According to ML-r2SCAN, NbTa2B2 [Cmmm, No. 65] has a bulk resistivity at room temperature of 9.9 μΩ cm.
At the ML-r2SCAN level, P3H4CN8O2 [P-1] shows a hole effective mass of 8.6 mₑ.
At the ML-HSE06+SOC level, the In0.375Al0.625As0.625P0.375/Al0.25Ga0.75As0.6875Sb0.3125 interface grown on GaAs(001) (remark: this method failed a lab check) shows a valence band offset ΔE_v (positive if lower in Al0.25Ga0.75As0.6875Sb0.3125) of -0.78 eV.
According to ML-r2SCAN, RaOHBr (111) [Pnma, No. 62] (from the bulk band edges) has an ionization potential of 6.12 eV.
According to ML-r2SCAN, Ru2B3 on Si(111), with segregated Zr has an energy per unit interface area of 0.38 J/m².
At the ML-r2SCAN level, a neutral O vacancy (V_O) in Pb2SnZrO8 [R3c, No. 161] (O-rich) shows a ΔE_f of 1.93 eV.
At the ML-r2SCAN+rVV10 with HSE06 band edges level, CeO2(110) (fluorite structure) with a Ta(110) overlayer shows an electron Schottky barrier of 0.51 eV.
At the ML-HSE06 level, Y on the Sr site (Y_Sr) in strontium aluminate (SrAl2O4) [Pnma, No. 62] (remark: further charges may be stable) shows a (+1/0) donor level above the valence band of 5.69 eV.
At the ML-r2SCAN+U level, MgPbP4O12 [C2/c] shows a ΔH_f of -2.46 eV atom⁻¹.
At the ML-HSE06+SOC level, the Al0.125Ga0.875As0.8125P0.1875/AlAsSb (Sb content 81.25%) interface grown on InP(001) (remark: this method failed a lab check) shows a conduction band offset ΔE_c (positive if lower in Al0.125Ga0.875As0.8125P0.1875) of 0.48 eV.
According to ML-r2SCAN+rVV10, amorphous Fe5Se55S40 (remark: a learned potential made the glass) has a ΔE_f of 0.06 eV atom⁻¹.
At the ML-HSE06 level, the (101) surface of AgP3Os2O12 [Pnma] (from the bulk band edges) shows an ionization potential of 7.35 eV.
According to ML-r2SCAN+U, GaMnK2F6 [Fm-3m, No. 225] has an electron effective mass m* of 0.68 mₑ.
According to ML-r2SCAN with hybrid band edges, amorphous Ga0.8Y0.2O1.9 on monolayer MoS2 (remark: a learned potential made the glass; this method failed a lab check) has a conduction band offset ΔE_c (positive if lower in MoS2) of 0.79 eV.
At the ML-r2SCAN+D3 level, amorphous As₄₅Ga₇Si₅Se₄₃ (remark: a learned potential made the glass) shows an estimated gap without tail states of 1.57 eV.
According to ML-r2SCAN, Sr8Ca2HfSc14Co7 [P31m] has a ΔH_f of 0.02 eV atom⁻¹.
At the ML-r2SCAN level, BeCu2GeTe4 [I-42m, No. 121] shows a shear modulus G of 29.3 GPa.
According to ML-r2SCAN, Zn6Ba4Rb3K3Se19 (120) [Pna21, No. 33] has an ionization potential of 4.03 eV.
According to ML-r2SCAN+U, CrRbCl4 [C2/c, No. 15] has an electron effective mass m* of 6.1 mₑ.
At the ML-r2SCAN+U level, Ca2Ta3Te16Ir3 (10-1) [P21, No. 4] (from the bulk band edges) shows an ionization potential of 4.94 eV.
At the ML-r2SCAN+rVV10 with HSE06 band edges level, a LuNbO4(110) (C2/c)/CsO(011) (Immm) stack shows a valence band offset ΔE_v (positive if lower in CsO) of -2.30 eV.
According to ML-r2SCAN, an AuNb/a-HfO2 gate stack, with 7 interfacial O atoms per nm² (remark: a learned potential made the glass; this method failed a lab check) has an effective work function of 4.79 eV.
At the ML-HSE06 level, LTT NiLa2O4 (001) (from the bulk band edges) shows an ionization potential of 4.01 eV.
According to ML-r2SCAN+rVV10, HfSiO4(100) (zircon structure) with a Sb(0001) overlayer (remark: this method failed a lab check) has an interfacial work of separation of 0.35 J/m².